Formula, Method, Remark, φBn [eV]
4H-SiC(000-1)/La₂Sn₅ interface, ML-r2SCAN with HSE06 band edges, this method failed a lab check, 2.4
WP2 on GaN(000-1), ML-r2SCAN with HSE06 band edges, this method failed a lab check, 0.5
CdZnTe₂(001)/LaZn interface, ML-r2SCAN with HSE06 band edges, this method failed a lab check, 0.1
N-terminated diamond(001)/LaNi₃ interface, ML-r2SCAN with HSE06 band edges, this method failed a lab check, 3.4
ScCo on diamond(001), ML-r2SCAN with HSE06 band edges, this method failed a lab check, 4.1
AlSb(110)/ZrRu₂ interface, ML-r2SCAN with HSE06 band edges, this method failed a lab check, 0.8
Mn3GaC on 6H-SiC(0001), ML-r2SCAN with HSE06 band edges, this method failed a lab check, 0.9
AlGaN₂(000-1)/Ni₂Si interface, ML-r2SCAN with HSE06 band edges, this method failed a lab check, 1.8
InAlAs₂(001)/ZrGe interface, ML-r2SCAN with HSE06 band edges, this method failed a lab check, 0.5
AlGaAs₂(110)/Ni₃Sb interface, ML-r2SCAN with HSE06 band edges, this method failed a lab check, 0.9
CdSe(0001)/La₂Sb interface, ML-r2SCAN with HSE06 band edges, this method failed a lab check, -0.6
InAlAs₂(001)/TaIr interface, ML-r2SCAN with HSE06 band edges, this method failed a lab check, 0.5
AlGaN₂(0001)/YPb₃ interface, ML-r2SCAN with HSE06 band edges, this method failed a lab check, 1.8
Ge(111)/Rh₂P interface, ML-r2SCAN with HSE06 band edges, this method failed a lab check, 0.6
β-Ga₂O₃(100)/VAu₂ interface, ML-r2SCAN with HSE06 band edges, this method failed a lab check, 0.6
Hf5Sn3 on ZnO(000-1), ML-r2SCAN with HSE06 band edges, this method failed a lab check, 0.1
O-terminated diamond(110)/Au₂Ga interface, ML-r2SCAN with HSE06 band edges, this method failed a lab check, 3.4
GaSb(110)/V₃Pd interface, ML-r2SCAN with HSE06 band edges, this method failed a lab check, 0.3
AlP(110)/Ti₂Pd interface, ML-r2SCAN with HSE06 band edges, this method failed a lab check, 0.5
AlN(10-10)/Sm interface, ML-r2SCAN with HSE06 band edges, this method failed a lab check; 4f levels left out, 2.3
O-terminated diamond(111)/Ti₃Pd₅ interface, ML-r2SCAN with HSE06 band edges, this method failed a lab check, 3.1
H-terminated diamond(111)/TaPd₃ interface, ML-r2SCAN with HSE06 band edges, this method failed a lab check, 4.7
4H-SiC(000-1)/TiGa₃ interface, ML-r2SCAN with HSE06 band edges, this method failed a lab check, 1.5
4H-SiC(000-1)/NbIr₃ interface, ML-r2SCAN with HSE06 band edges, this method failed a lab check, 1.1